Machine-learning estimates, not calculations

Crystal, Space group, System, Method, Remark, Result
"hafnon, HfSiO4", -, complex of lanthanum at a hafnium site and a W_Hf substitution, estimated HSE06, shallow levels aren't counted, transition level above valence band (-1/-2) 5.89 eV
monoclinic Ga2O3, -, copper at a gallium site next to tellurium in place of one oxygen atom, surrogate HSE06, -, binding energy (positive if they attract) (Cu_Ga(-2) + Te_O(0) → Cu_Ga–Te_O(-2)) 0.66 eV
4H-SiC, -, Li-on-C substitution paired with one F atom in an interstitial position at nearest-neighbour distance, surrogate HSE06, -, binding energy of the -3 complex 0.4 eV
wurtzite GaN, -, complex of Fe at a Ga site and a Na interstitial, ML-HSE06, -, binding energy with pair and constituents neutral 1.23 eV
monoclinic HfO2, -, Fe_Hf substitution next to a W_Hf substitution, ML-HSE06, -, "energy lowering upon pairing, Fe_Hf(0) + W_Hf(+2) → Fe_Hf–W_Hf(+2) 0.1 eV"
cubic Y2O3, Ia-3, Si occupying one Y site and substitutional Ni on the Y site on neighbouring sites, surrogate HSE06, -, energy released by the reaction Ni_Y(+1) + Si_Y(+2) → Ni_Y–Si_Y(+3) 0.39 eV
zinc-blende GaAs, F-43m, Ni at an interstitial site directly beside one Mg atom in place of a host Ga atom, estimated HSE06, -, stabilization energy of the pair in Mg_Ga(-1) + Ni_i(0) → Mg_Ga–Ni_i(-1) 0.22 eV
HfZrO4, Pc, "1NN complex of the Cu-on-Hf substitution with W substituting for Zr, an ordered alloy", ML-HSE06, shallow levels aren't counted, location of ε(-5/-6) above the valence band edge 5.44 eV